Learned estimates of DFT results for materials that may not exist (not calculations)

We ran ML-DFT (r2SCAN) on CrSb in Pnma (remark: without LO-TO splitting) and found that its top optical phonon is 242 cm-1. When Cs2TlPaS4 in C2 is calculated with ML-r²SCAN+rVV10 (remark: without LO-TO splitting), the top optical phonon is 327 cm-1. When Sb2O2(Se2O5)(SeO3)2 in Pc is calculated with ML-DFT (r2SCAN) (remark: without LO-TO splitting), the top optical phonon is 935 cm-1. We ran ML-r²SCAN+U on HfCo2Ni2GeO8 in I212121 (remark: without LO-TO splitting) and found that its top optical phonon is 732 cm-1. When Sr2NbSi3 in No. 2 is calculated with ML-DFT (r2SCAN) (remark: without LO-TO splitting), the top optical phonon is 428 cm-1. When CdSrO2 in Pmn21 is calculated with ML-DFT (r2SCAN) (remark: without LO-TO splitting), the top optical phonon is 478 cm-1. We ran ML-r²SCAN+U on Gd2WO6 in No. 13 (remark: without LO-TO splitting) and found that its top optical phonon is 852 cm-1. When CaAlF6 in Fm-3m is calculated with ML-DFT (r2SCAN) (remark: without LO-TO splitting), the top optical phonon is 619 cm-1.